# Output of a DFT surrogate (not calculations)

* Mg3La on top of 6H-SiC(0001): ML-r²SCAN with HSE06 band edges (remark: this method failed a lab check) Schottky barrier to the conduction band 0.8 eV
* Cs1 Ge7 P15 (space group R3m): ML-r²SCAN+rVV10 G-modulus 39 GPa
* interface of β-Ga2O3 with β-Al1.25In0.5Ga0.25O3, pseudomorphic on β-Al0.5In0.25Ga1.25O3(001): an ML model of a dielectric-dependent hybrid+SOC (remark: this method failed a lab check) valence band offset ΔEv (positive if lower in β-Al1.25In0.5Ga0.25O3) 0.1 eV
* As5 Au1 Ga9 Ge2 Si1 (space group C2), (100) surface: ML-BEEF-vdW, on RPBE's structures energy of adsorption Ead of hydrogen at the BEEF-vdW level -0.2 eV